Estimated by a model fitted to DFT

Task: estimate the ML-estimated r²SCAN+rVV10 result for FeSe2(001) (Pnnm) with a HfTe3(001) (P21/m) overlayer (remark: this method failed a lab check: work of separation).
Answer: work of separation 0.5 J/m²

Task: estimate the ML-estimated r²SCAN+rVV10 result for NaBr(100) (Fm-3m) with an Ag(111) (Fm-3m) overlayer (remark: this method failed a lab check: work of separation).
Answer: work of separation 0.4 J/m²

Task: estimate the ML-estimated r²SCAN+rVV10 result for NiAl(110) (Pm-3m) with a Pt(100) (Fm-3m) overlayer.
Answer: work of separation 4.7 J/m²

Task: estimate the ML-estimated r²SCAN+rVV10 result for P3121 IrGe4(10-11) on Pnnm Ti2Se(010).
Answer: work of separation 2.5 J/m²